Output of a DFT surrogate for real and hypothetical materials (not calculations)

Within ML-DFT-HSE06, cubic Ba1 Rb1 S4 Sb1 (F-43m, No. 216) is found to have an ε∞ of 4.06.
Within ML-DFT-r2SCAN, Ca4Pt3Cu (Pmm2) is found to have a plasma frequency of 3.60 eV.
Within ML-DFT-r2SCAN, NiSnPoO (P4/nmm) is found to have a shear modulus of 18.5 GPa.
Within ML-DFT-r2SCAN, Bi as a dilute alloying solute in Cu is found to have an enthalpy of dissolution of the solute from its elemental form of 1.93 eV.
a (3 1 0)-oriented monoclinic Co5 Ga1 Rh4 surface (C2/m, No. 12) was studied in ML-DFT-r2SCAN, where its electron work function equals 4.85 eV.
a-Ca0.72Ti0.17Mg0.11 was studied in ML-DFT-r2SCAN (remark: a learned potential made the glass), where its formation energy per atom (E_form) equals 0.15 eV atom⁻¹.
BiIn2S4 (P4/nnc) was studied in ML-DFT-r2SCAN, where its ε∞ equals 6.42.
Within ML-HSE06 + SOC, the junction between In0.8125Ga0.1875P and In0.8125Ga0.1875As0.5P0.5, strained to InP (110) (remark: this method failed a lab check) is found to have a CBO (In0.8125Ga0.1875As0.5P0.5 relative to In0.8125Ga0.1875P) of -0.15 eV.